Crystal & Space group & Case & Functional & Remark & Result \\
\hline
GdIn₃O₆ & Ibca & - & ML-r2SCANh & - & predicted band gap 2.81 eV \\
beryllium fluoride (101̄0) [P3₁21] grown on indium fluoride (011̄2) [R3̄c] & - & - & ML-r2SCAN+rVV10 & this method failed a lab check & work of separation 1.65 J/m² \\
Sc₇Sn & Fm3̄m & Sc/Sn site exchange, charge: 0 & ML-DFT-r2SCAN & - & energy to exchange two nearby atoms 1.21 eV \\
hafnium silicate (101)–yttrium (0001) interface & - & - & ML-r2SCAN+rVV10 with HSE06 band edges & - & electron barrier 2.28 eV \\
a-ZrO₂ covered by Ca₃Hf & - & - & ML-DFT-r2SCAN & a learned potential made the glass; this method failed a lab check & effective work function 3.55 eV \\
SnSe glass (atomic ratio Sn:Se = 12:88) & - & - & ML-r2SCAN+rVV10 & a learned potential made the glass & density 4.44 g/cm³ \\
Si₃₅.₄Ca₅.₃O₂₅.₅N₃₃.₈ glass & - & - & ML-r2SCAN with HSE06's shift & a learned potential made the glass; this method failed a lab check & predicted Tauc gap 5.00 eV \\
SrYMgTaO6 & Pc & (010) surface & ML-DFT-r2SCAN & - & surface energy 1.42 J/m² \\